Machine-learning estimates, not calculations

## P63/mmc V2AlC(0001) on Cmcm TaB(111)
ML-predicted r²SCAN+rVV10 results
work of interfacial separation: 5.26 J m-2

## R-3m LiPb(11-20) on Pbam PbZrO3(100)
ML-predicted r²SCAN+rVV10 results
remark: this method failed a lab check: work of separation
work of interfacial separation: 0.62 J m-2

## tetragonal ZnAl2Se4(100)/cubic Si(100) stack
ML-predicted r²SCAN+rVV10 results
work of interfacial separation: 1.35 J m-2

## tetragonal NbAs(001)/tetragonal NbP(001) stack
ML-predicted r²SCAN+rVV10 results
work of interfacial separation: 6.45 J m-2

## monoclinic Nb2Se(100)/monoclinic ZrSe3(001) stack
ML-predicted r²SCAN+rVV10 results
remark: this method failed a lab check: work of separation
work of interfacial separation: 1.28 J m-2

## P-6m2 ZrTe(10-10) on F-43m GaP(100)
ML-predicted r²SCAN+rVV10 results
remark: this method failed a lab check: work of separation
work of interfacial separation: 0.65 J m-2

## interface between In(101) and KTaO3(110) (cubic perovskite type)
ML-predicted r²SCAN+rVV10 results
remark: this method failed a lab check: a work of adhesion's change between two substrates
work of separation (WoS): 0.62 J m-2

## orthorhombic TiSi(001)/cubic Cu(100) stack
ML-predicted r²SCAN+rVV10 results
work of interfacial separation: 2.92 J m-2

## cubic VTc(110)/orthorhombic Y3Ge5(001) stack
ML-predicted r²SCAN+rVV10 results
work of interfacial separation: 3.34 J m-2

## Cmcm ScGe(001) on C2/m Y2Si2O7(110)
ML-predicted r²SCAN+rVV10 results
remark: this method failed a lab check: work of separation
work of interfacial separation: 1.2 J m-2

## Ir(001) on Si-ended CoSi(111) (FeSi structure)
ML-predicted r²SCAN+rVV10 results
remark: this method has passed no lab check, and failed one on pairs that react
work of separation (WoS): 5.02 J m-2

## cubic PtAl(110)/hexagonal Mg(10-10) stack
ML-predicted r²SCAN+rVV10 results
work of interfacial separation: 2.78 J m-2